# Predictions of a model fitted to DFT

ML-r2SCAN predicts that Ba2Ca (R-3m) has an absorption cross section per unit volume of a small sphere in water from 700 to 1350 nm of 9 μm²/μm³. ML-r2SCAN predicts that Mg3PtIn (Cmcm) has an absorption cross section per unit volume of a small sphere in water from 700 to 1350 nm of 3.8 μm²/μm³. ML-r2SCAN predicts that Sc2In4GaCu (R3m) has an absorption cross section per unit volume of a small sphere in water from 700 to 1350 nm of 3.8 μm²/μm³. ML-r2SCAN gives Mg6Ta9Nb3N5 (P-6m2) an absorption cross section per unit volume of a small sphere in water from 700 to 1350 nm of 4.7 μm²/μm³. ML-r2SCAN predicts that LaY2Ga3Ir2Au (Amm2) has an absorption cross section per unit volume of a small sphere in water from 700 to 1350 nm of 5.3 μm²/μm³. ML-r²SCAN+rVV10 predicts that LaSnBi (Cmcm) has an absorption cross section per unit volume of a small sphere in water from 700 to 1350 nm of 5.7 μm²/μm³. ML-r2SCAN predicts that BaCaGe4 (Immm) has an absorption cross section per unit volume of a small sphere in water from 700 to 1350 nm of 10 μm²/μm³. ML-r2SCAN predicts that Y8Te4Mo3S (R-3m) has an absorption cross section per unit volume of a small sphere in water from 700 to 1350 nm of 5.9 μm²/μm³. ML-r2SCAN predicts that RhPt3Ga4 (R3) has an absorption cross section per unit volume of a small sphere in water from 700 to 1350 nm of 5.4 μm²/μm³. ML-r2SCAN gives BaCa6Mg2 (P4/mmm) an absorption cross section per unit volume of a small sphere in water from 700 to 1350 nm of 5.6 μm²/μm³. ML-r2SCAN predicts that HfRh2Cu5 (I4/mmm) has an absorption cross section per unit volume of a small sphere in water from 700 to 1350 nm of 4.0 μm²/μm³. ML-r2SCAN predicts that ScMo6Ag8 (R-3) has an absorption cross section per unit volume of a small sphere in water from 700 to 1350 nm of 4.1 μm²/μm³. ML-r2SCAN gives Au2Rh4ZnGa3 (P-4m2) an absorption cross section per unit volume of a small sphere in water from 700 to 1350 nm of 5.2 μm²/μm³. ML-r2SCAN gives AlPd2Cu4 (C2/m) an absorption cross section per unit volume of a small sphere in water from 700 to 1350 nm of 3.7 μm²/μm³. ML-r2SCAN gives Dy2ScSn4Ir9 (Pmc2_1) an absorption cross section per unit volume of a small sphere in water from 700 to 1350 nm of 4.1 μm²/μm³. ML-r2SCAN gives Sr5La21Cu36 (P6/mmm) an absorption cross section per unit volume of a small sphere in water from 700 to 1350 nm of 4.5 μm²/μm³. ML-r2SCAN gives TbCoSi (Pnma) an absorption cross section per unit volume of a small sphere in water from 700 to 1350 nm of 5.9 μm²/μm³. ML-r2SCAN gives La2Pt2AsSi (P2/m) an absorption cross section per unit volume of a small sphere in water from 700 to 1350 nm of 6.4 μm²/μm³. ML-r2SCAN gives NiRh4Ga2 (P4_2/mnm) an absorption cross section per unit volume of a small sphere in water from 700 to 1350 nm of 3.2 μm²/μm³. ML-r2SCAN gives AgSnRu (P3m1) an absorption cross section per unit volume of a small sphere in water from 700 to 1350 nm of 5.0 μm²/μm³. ML-r2SCAN gives TiMnFe4 (F-43m) an absorption cross section per unit volume of a small sphere in water from 700 to 1350 nm of 3.7 μm²/μm³. ML-r2SCAN predicts that PtAg2Sn2Sb2 (C2/m) has an absorption cross section per unit volume of a small sphere in water from 700 to 1350 nm of 3.9 μm²/μm³. ML-r2SCAN predicts that La2Ir2Si2Ga (C2/m) has an absorption cross section per unit volume of a small sphere in water from 700 to 1350 nm of 5.8 μm²/μm³. ML-r2SCAN gives Sr2Ag4ZnGa3 (P-4m2) an absorption cross section per unit volume of a small sphere in water from 700 to 1350 nm of 4.1 μm²/μm³. ML-r2SCAN gives LaGd3Y3Te2 (C2/m) an absorption cross section per unit volume of a small sphere in water from 700 to 1350 nm of 6.4 μm²/μm³. ML-r2SCAN gives Sr3Pt8Bi (R3m) an absorption cross section per unit volume of a small sphere in water from 700 to 1350 nm of 5.2 μm²/μm³. ML-r2SCAN gives Al12NiPd6Rh3Au2 (P-3m1) an absorption cross section per unit volume of a small sphere in water from 700 to 1350 nm of 5.2 μm²/μm³. ML-r2SCAN gives Sc5Ni2Au5 (C2/m) an absorption cross section per unit volume of a small sphere in water from 700 to 1350 nm of 6.7 μm²/μm³. ML-r2SCAN gives Pr2Zn6Si3 (P-62m) an absorption cross section per unit volume of a small sphere in water from 700 to 1350 nm of 2.1 μm²/μm³. ML-r2SCAN predicts that YMg5Zn6 (P6_3/m) has an absorption cross section per unit volume of a small sphere in water from 700 to 1350 nm of 2.3 μm²/μm³. ML-r2SCAN predicts that Ca2ScPt4Si3 (P-4m2) has an absorption cross section per unit volume of a small sphere in water from 700 to 1350 nm of 7.5 μm²/μm³. ML-r2SCAN gives La3Ni4 (Immm) an absorption cross section per unit volume of a small sphere in water from 700 to 1350 nm of 4.4 μm²/μm³.